Approximate values: calculated results with some random noise added.

If approximate HSE06 is used for Al incorporated on the Si sublattice complexed with a C antisite on the Si site in 4H-SiC, the resulting binding energy (positive if they attract) (between neutral defects) is 0.2 eV.
Next is Hf incorporated on the Si sublattice complexed with O incorporated on the N sublattice in β-Si3N4 (P63/m, hexagonal), where approximate HSE06 puts the metastable transition level below conduction band (+1/0) at 1.72 eV.
System: the orthorhombic BaPd(010)/monoclinic Sc2Si2O7(010) interface (remark: this method failed a lab check: a barrier's change between two metals on one substrate); functional: approximate r²SCAN+rVV10 with HSE06 band edges; hole barrier: about 5.5 eV.
The segregation energy from the bulk for In for Si in plane 3 (site 1, with 4 Si as neighbours) at a contact of amorphous Pt0.50Si0.50 on Si, sample 3, according to approximate HSE06 with spin–orbit coupling, is about -0.5 eV.
The approximate HSE06 metastable transition level above valence band (+4/+3) for a vacancy of S next to a vacancy of S in zinc-blende ZnS (F-43m) is 0.9 eV.
The entry for Zn incorporated on the Ga sublattice complexed with Zn incorporated on the Ga sublattice in cubic GaSb records the approximate HSE06 binding energy (positive if they attract) (between neutral defects) as about -0.6 eV.
System: Si incorporated on the Hf sublattice complexed with a H interstitial defect in ferroelectric orthorhombic HfO2; functional: approximate HSE06; binding energy (positive if they attract) (between neutral defects): 1.28 eV.
Approximate r²SCAN with HSE06 band edges puts the hole barrier for a Sc3Si5/SiGe(001) Schottky junction at about 0.7 eV.
Approximate HSE06 metastable transition level below conduction band (+5/+4) for F incorporated on the O sublattice complexed with N incorporated on the O sublattice in Hf1 O4 Zr1 (Pc, monoclinic, chemically ordered alloy): about 4.83 eV.
Applied to Ta solute in Ir at 650 K, approximate r2SCAN gives the free energy of segregation to grain boundaries as about -0.4 eV.
Property: binding energy (positive if they attract) (between neutral defects); system: La incorporated on the Hf sublattice complexed with Lu incorporated on the Hf sublattice in baddeleyite-type HfO2 (remark: the host may rearrange around La_Hf–Lu_Hf(0)); approximate HSE06 value: about 1.9 eV.
Within approximate r²SCAN+rVV10, the work of separation for tetragonal BaO2(001) on top of trigonal ZrSe2(0001) comes to about 0.01 J/m².
This section concerns Cl on Se's site next to Cl on Se's site in zinc-blende ZnSe (F-43m) (remark: the host may rearrange around Cl_Se–Cl_Se(0)), whose metastable transition level above valence band (+1/0) in approximate HSE06 is 2.3 eV.
The short answer is that the approximate r²SCAN+rVV10 with HSE06 band edges hole barrier for the rock-salt InTe(111)/orthorhombic InS(100) interface (remark: this method failed a lab check: a barrier's change between two metals on one substrate) is 1.6 eV.
For Al on Si's site next to interstitial O in diamond cubic Si (Fd-3m), the metastable transition level above valence band (0/-1) at the approximate r2SCAN level of theory is about 0.14 eV.
